Estimates, from a fitted model

For each compound: ML-estimated hardness [gigapascals]; ML-estimated atomic volume [Å³ per atom]
Ba2P2S6O17 | 2.9, 15.79
RuO1.4S0.6 | 19, 11.28
SiW2 | 15, 14.29
KSe | 0.69, 35.3
B12Te | 29, 8.92
Zr2Al0.15Sb0.85C | 5.9, 17.64
Fe6V4Ti6O31 | 6.7, 12.03
Li2Tb3 | 0.9, 29.0